Estimates from a network trained on simulations for real and hypothetical materials (not calculations)

[ML-r2SCAN] Rh6Ga7 [R-3m], (10-11) surface: work function = 4.53 eV
[ML-r2SCAN] Zr5Mn2V5N10 [Aem2, No. 39]: phonon-limited resistivity at 300 K = 75 μΩ cm
[ML-HSE06] Be4Te3Se [P-43m, No. 215], vacant Se site (VSe) (remark: further charges may be stable): transition level above valence band (0/-1) = 2.25 eV
[ML-RPBE] Pt2Ta3(10-11) [P-3m1, No. 164]: adsorption energy of H by RPBE = -0.66 eV
[ML-r2SCAN] Rb2Pb6O13 [C2/m]: electronic permittivity by r2SCAN = 4.61
[ML-r2SCAN] PtCoO2 on BP(001): interface energy = -1.90 J/m²
[ML-DD-RSH-CAM] Be4SeS3 [P-43m, No. 215], vacant S site (VS) (remark: further charges may be stable): transition level above valence band (0/-1) = 3.87 eV
[ML-r2SCAN] CaScIO6(11-22) [P312, No. 149]: surface energy = 1.04 J/m2
[ML-r2SCAN] pyrochlore Bi2Ir2O7, neutral vacant O site (VO), O-rich limit: defect formation energy = 2.29 eV
[ML-r²SCAN on a learned potential's paths] BaLiYS3 [Cmcm, No. 63], Li vacancy (Va_Li) diffusion, ion charge: 1, path: the easiest: migration barrier = 1.23 eV
[ML-r²SCAN with HSE06 band edges] Ca2LaNbO6 [R3], Zr on La's site (remark: further charges may be stable): transition level above valence band (+1/0) = 4.35 eV
[ML-r²SCAN+rVV10] CsRbSiTe2S [C2/m, No. 12]: shear modulus = 5.8 GPa